crystal & space group & system & theory & remark & result \\
\hline
Ti3Tl2C2 & P-3m1, no. 164 & - & ML-r²SCAN & - & ΔHf -0.6 eV/atom \\
Cs2Mo3O6(O2) & P21/m & (100) surface & ML-r²SCAN & - & valence band maximum below the vacuum level 1.8 eV \\
Cu2CdSiTe2Se2 & Fmm2, no. 42 & Ca(Cu) & ML-HSE & further charges may be stable & ε(0/+) − Ev 1.2 eV \\
bcc Li (110)/fcc Au (110) stack & - & - & ML-r²SCAN+rVV10 & this method failed a lab check & W_sep 2.7 J m-2 \\
V3Ge5 & I-42m, no. 121 & - & ML-r²SCAN & - & ΔHf -0.1 eV/atom \\
BaZrO3/SrZrxSn1−xO3 (x = 0.75) on a (001) BaZr0.75Sn0.25O3 substrate & - & - & an ML model of a dielectric-dependent hybrid + spin-orbit coupling & this method failed a lab check & conduction band offset ΔEc (positive if lower in BaZrO3) 0.7 eV \\
Ta2O5 (110)/Nb (110) interface & - & - & ML-r²SCAN+rVV10 with HSE06 band edges & - & Schottky barrier Φn 0.7 eV \\
BaO2 & I4/mmm & F on O's site & ML-DD-RSH-CAM & further charges may be stable & ε(0/+) − Ev 2.1 eV \\